Estimates, from a fitted model

Columns: ML-estimated work function [eV]; ML-estimated modulus of elasticity [gigapascals]; ML-estimated melting point [K]; ML-estimated volume per atom [Å³ per atom]
sodium osmium arsenide (NaOs2As2) | 2.36 103 1527 17.8
CdH8C2O2I2N4 | 4.91 16.8 579 14.3
Mn-Pr compound Mn6Pr | 3.49 120 1377 15.7
CoHgO2 | 5.20 104 1459 12.6
Mo-Hf compound MoHf2 | 3.81 121 2137 19.9
Sn0.97Ge0.03 | 4.42 52 489 30
vanadium chromium silicide (V0.9Cr0.1Si2) | 4.61 341 1856 12.8
BaZnSeF | 4.31 69 1349 22
strontium zinc platinum sulfide (Sr4Zn2PtS8) | 4.40 74 1436 23
hafnium germanide (Hf6Ge5) | 4.21 203 2257 18.3
Pt-Al compound PtAl6 | 4.33 145 1219 16.5
Yb4Mg2Ge3Se11 | 4.60 69 1339 24
tin telluride (SnTe2) | 5.13 36.7 842 31
Cu7Pt | 4.81 148 1306 12.2
CsHf0.1Fe1.9As2 | 1.63 63 1389 23
CdYBS4 | 5.01 65 1301 21
tetragonal ErSi2 | 4.15 104 1661 17.7
La0.75Ti0.25B2 | 2.84 286 2401 13.0
palladium iron oxide (PdFeO2) | 4.81 182 1685 11.3
Ag0.9Cu0.1BiSb2Se6 | 5.35 37.0 850 26
Rh-Ti compound RhTi2 | 4.10 127 1756 15.4
dysprosium zinc oxide (DyZn2O4) (space group No. 15) | 4.82 143 1839 12.7
praseodymium indium copper oxide (PrIn2CuO6) | 5.16 162 1720 12.6
SnH5CN2Cl3 | 5.00 14.9 450 15.4
CsTa2Sb2 | 2.43 49.3 1548 30
cobalt silver iodide (Co2Ag3I7) | 5.01 17.9 661 33
calcium lanthanum boride (Ca0.77La0.23B6) | 2.62 266 2660 10.2
CsOs2As2 | 1.42 76 1636 24
GdTi2 | 3.43 78 1593 22
GaSiTe | 4.83 57 1073 26
lanthanum holmium germanide (La0.5Ho0.5Ge6) | 4.23 109 993 20
tin bromide (SnBr3) (space group No. 148) | 5.03 14.0 380 35